Rough figures, taken from calculations and perturbed at random

crystal; symmetry; case; theory; remark; result
TiO2; I41/amd; Sb migration by the interstitial mechanism, anatase, charge +5; approximate HSE06 hybrid DFT; In r2SCAN a form with the displaced host atom further from the guest, or the host further rearranged, lies up to 0.4 eV below the lowest compact form; migration barrier for 3D diffusion 2.47 eV
baddeleyite-type hafnia; -; Sr–Ta defect pair (Sr(Hf)–Ta(Hf)); approximate HSE06 hybrid DFT; the host may rearrange around Sr_Hf–Ta_Hf(+1); trap level E_t − E_v (0/+) 0.68 eV
zircon (ZrSiO4); -; oxygen–zirconium divacancy (V(O)–V(Zr)); approximate HSE06 hybrid DFT; v_Zr(-4) may not be converged; E_bind for (V(O)-V(Zr))²⁻ formed from V(O)²⁺ + V(Zr)⁴⁻ (energy cost of separating the pair) 3.39 eV
Si2N2O; Cmc21; Be migration by the interstitial mechanism, orthorhombic, charge +2; approximate r2SCAN meta-GGA; -; ΔE_m ([0 0 1] direction) 1 eV
In2O3; Ia-3; Hf migration by the vacancy mechanism, bixbyite, on In's site, paired with a vacancy of In, charge -2; approximate r2SCAN meta-GGA; -; migration barrier for 3D diffusion 3.39 eV
zinc-blende InP; F-43m; Cd on In's site next to Zn on In's site; approximate HSE06 hybrid DFT; -; E_bind for (Cd(In)-Zn(In))²⁻ formed from Cd(In)⁻ + Zn(In)⁻ (energy cost of separating the pair) -0.67 eV
wurtzite aluminum nitride; -; As dopant on a N site (As(N)); approximate HSE06 hybrid DFT; "As_N can rearrange into a lower defect; at or just beyond a band edge in HSE06"; trap level E_t − E_v (-/0) 5.56 eV
nickel monosilicide; Pnma; interstitial N diffusion, orthorhombic; approximate r2SCAN meta-GGA; -; ΔE_m ([1 0 0] direction) 1.08 eV
α-gallium(III) nitride; -; Fe–P defect pair (Fe(Ga)–P(N)); approximate HSE06 hybrid DFT; -; trap level E_t − E_v (0/+) 1.06 eV
α-quartz SiO2; P3221; S on O's site next to interstitial K; approximate HSE06 hybrid DFT; S_O–K_i(+1) is lower with its parts further apart; E_bind for (S(O)-K(i))⁺ formed from S(O)⁰ + K(i)⁺ (energy cost of separating the pair) 0.18 eV
MoS2; P63/mmc; Sn migration by the interstitial mechanism, bulk 2H, charge +2; approximate r2SCAN meta-GGA; r2SCAN's barrier changed by -0.30 eV from the smaller supercell to the larger, so it may not be converged in the cell's size; E_m in the (0 0 1) plane 1.37 eV
C-type scandia; -; Al–vacancy defect pair (Al(Sc)–V(O)); approximate HSE06 hybrid DFT; -; E_bind for (Al(Sc)-V(O))²⁺ formed from Al(Sc)⁰ + V(O)²⁺ (energy cost of separating the pair) 0.8 eV